Surrogate-model predictions

Q: What does ML-predicted r2SCAN+rVV10 give for tetragonal Pt₂Si (112) deposited on cubic Pt (110)?
A: The interfacial work of separation is 4.25 J m-2.

Task: estimate the ML-predicted r2SCAN+rVV10 result for cubic PdAs₂ (100) deposited on tetragonal GeO₂ (110) (remark: this method failed a lab check: work of separation).
Answer: interfacial work of separation 1.08 J m-2